Machine-learning estimates, not calculations

When the Fᵢ-Sn_Al complex in rhombohedral perovskite AlLaO₃ is calculated with estimated HSE06, the binding energy for Sn_Al⁺ + Fᵢ⁻ ⇌ (Sn_Al–Fᵢ)⁰ (positive if bound) is 0.42 eV.
We ran ML-HSE06 on the Zr_Al-Cd_Al complex in α-Al₂O₃ (space group R-3c, rhombohedral) and found that its binding energy for Cd_Al⁻ + Zr_Al⁻ ⇌ (Cd_Al–Zr_Al)²⁻ (positive if bound) is -0.12 eV.
When the Nᵢ-Clᵢ complex in 2H-MoS₂ is calculated with estimated HSE06, the binding energy for Clᵢ⁰ + Nᵢ⁰ ⇌ (Clᵢ–Nᵢ)⁰ (positive if bound) is 1.53 eV.
We ran ML-estimated HSE06 on Al on Si's site next to I on O's site in alpha-quartz SiO2 (space group P3221) and found that its binding energy for EF at the VBM (positive if bound) is 3.23 eV.
We ran ML-predicted HSE06 on the Crᵢ-Va_O complex in Si₂N₂O (space group Cmc2₁, orthorhombic) and found that its binding energy for Va_O⁻ + Crᵢ⁰ ⇌ (Va_O–Crᵢ)⁻ (positive if bound) is 2.54 eV.
When the Nb_Mg-Ca_Mg complex in MgO is calculated with ML-predicted HSE06, the binding energy for EF at the VBM (positive if bound) is -0.04 eV.
When the Va_C-In_C complex in 3C-SiC is calculated with ML-estimated HSE06, the binding energy for In_C⁰ + Va_C²⁺ ⇌ (In_C–Va_C)²⁺ (positive if bound) is 2.12 eV.
When the Na_In-Mg_In complex in bixbyite In₂O₃ (space group Ia-3, cubic) is calculated with ML-predicted HSE06, the binding energy for Mg_In⁰ + Na_In⁰ ⇌ (Mg_In–Na_In)⁰ (positive if bound) is 1.22 eV.
When the Re_Hf-F_O complex in m-HfO₂ is calculated with estimated HSE06, the binding energy for F_O⁰ + Re_Hf²⁻ ⇌ (F_O–Re_Hf)²⁻ (positive if bound) is 0.88 eV.
When the Liᵢ-Hf_Ga complex in GaN is calculated with surrogate HSE06, the binding energy for neutral pair from neutral constituents (positive if bound) is -0.39 eV.
We ran ML-estimated HSE06 on the Siᵢ-C_Si complex in Si and found that its binding energy for C_Si⁰ + Siᵢ⁰ ⇌ (C_Si–Siᵢ)⁰ (positive if bound) is 1.39 eV.
We ran ML-estimated HSE06 on the P_Al-N_As complex in AlAs and found that its binding energy for N_As⁰ + P_Al²⁺ ⇌ (N_As–P_Al)²⁺ (positive if bound) is -0.21 eV.
We ran ML-HSE06 on P on N's site next to interstitial Be in wurtzite AlN (space group P63mc) and found that its binding energy for neutral pair from neutral constituents (positive if bound) is 0.4 eV.
We ran estimated HSE06 on the Fᵢ-Mg_C complex in diamond (C) and found that its binding energy for Mg_C²⁻ + Fᵢ⁻ ⇌ (Mg_C–Fᵢ)³⁻ (positive if bound) is -1.09 eV.
When the Fᵢ-Na_Sn complex in rutile SnO₂ (space group P4₂/mnm, tetragonal) is calculated with ML-predicted HSE06, the binding energy for Na_Sn²⁻ + Fᵢ⁻ ⇌ (Na_Sn–Fᵢ)³⁻ (positive if bound) is 0.43 eV.
We ran ML-HSE06 on interstitial Fe next to interstitial H in zinc-blende SiGe (space group F-43m) (an ordered alloy) and found that its binding energy for EF at midgap (positive if bound) is 0.91 eV.
When the Niᵢ-S_F complex in cubic CaF₂ is calculated with surrogate HSE06, the binding energy for S_F⁺ + Niᵢ²⁺ ⇌ (S_F–Niᵢ)³⁺ (positive if bound) is 0.11 eV.
We ran ML-HSE06 on the Oᵢ-Ga_Zr complex in monoclinic ZrO₂ and found that its binding energy for Ga_Zr⁻ + Oᵢ⁺ ⇌ (Ga_Zr–Oᵢ)⁰ (positive if bound) is 0.96 eV.
When the Cuᵢ-W_La complex in hexagonal La₂O₃ (space group P-3m1, trigonal) is calculated with ML-predicted HSE06, the binding energy for W_La⁺ + Cuᵢ⁺ ⇌ (W_La–Cuᵢ)²⁺ (positive if bound) is 0.56 eV.
We ran ML-HSE06 on interstitial F next to interstitial Mn in zinc-blende InP (space group F-43m) and found that its binding energy for EF at the CBM (positive if bound) is 0.36 eV.
We ran ML-predicted HSE06 on Sr on Zn's site next to interstitial K in zinc-blende ZnSe (space group F-43m) and found that its binding energy for Sr_Zn⁰ + Kᵢ⁺ ⇌ (Sr_Zn–Kᵢ)⁺ (positive if bound) is 0.14 eV.
We ran ML-HSE06 on the W_Y-In_Y complex in C-type Y₂O₃ and found that its binding energy for In_Y⁻ + W_Y⁻ ⇌ (In_Y–W_Y)²⁻ (positive if bound) is 0.53 eV.
When Hf on Si's site next to P on Si's site in β-Si3N4 (space group P63/m) is calculated with ML-predicted HSE06, the binding energy for Hf_Si⁰ + P_Si⁻ ⇌ (Hf_Si–P_Si)⁻ (positive if bound) is 1.05 eV.
When the S_O-As_Ga complex in monoclinic Ga₂O₃ is calculated with ML-HSE06, the binding energy for neutral pair from neutral constituents (positive if bound) is 0.28 eV.
When the Si_Sc-Mn_Sc complex in C-type Sc₂O₃ is calculated with surrogate HSE06, the binding energy for Mn_Sc²⁻ + Si_Sc⁺ ⇌ (Mn_Sc–Si_Sc)⁻ (positive if bound) is 0.89 eV.
We ran ML-predicted HSE06 on the Mnᵢ-As_In complex in ZnGaInO₄ (space group P2/m, monoclinic) (alloy with ordered site occupancy) and found that its binding energy for neutral pair from neutral constituents (positive if bound) is 0.9 eV.
We ran surrogate HSE06 on S on Te's site next to S on Te's site in zinc-blende CdTe (space group F-43m) and found that its binding energy for EF at the VBM (positive if bound) is 0.03 eV.
When the Mnᵢ-Feᵢ complex in BN (space group F-43m, cubic) is calculated with surrogate HSE06, the binding energy for Feᵢ⁺ + Mnᵢ²⁺ ⇌ (Feᵢ–Mnᵢ)³⁺ (positive if bound) is -0.63 eV.
We ran ML-estimated HSE06 on Nb on Be's site next to interstitial H in wurtzite BeO (space group P63mc) and found that its binding energy for Nb_Be⁻ + Hᵢ⁻ ⇌ (Nb_Be–Hᵢ)²⁻ (positive if bound) is 0.78 eV.
When S on O's site next to a vacancy of O in HfZrO4 (space group Pc) (an ordered alloy) is calculated with ML-predicted HSE06, the binding energy for Fermi level at the host's own trapped hole's level (positive if bound) is -1.14 eV.
When Li on Ge's site next to Ti on Ge's site in α-quartz GeO2 (space group P3121) is calculated with surrogate HSE06, the binding energy for EF at the CBM (positive if bound) is 0.3 eV.
When B on Ti's site next to Sr on Ti's site in anatase TiO2 (space group I41/amd) is calculated with surrogate HSE06, the binding energy for neutral pair from neutral constituents (positive if bound) is 1.57 eV.